formula, space group, method, spectral reflectance R(λ) at 633 nm [%]
Y4NiRh3, "Pm, #6", ML-r²SCAN, 58.8
CaAlCu5Si2B2Pd6, "I-4m2, #119", ML-r²SCAN, 58.0